Values estimated by a neural network for possibly hypothetical materials

We ran ML-HSE06 on Li4ZrSc4UTe8 (P-3m1, No. 164) and found that its predicted bandgap is 0.00 eV.
When SrY3VO8 (Cmcm, No. 63) is calculated with ML-HSE06, the predicted bandgap is 4.09 eV.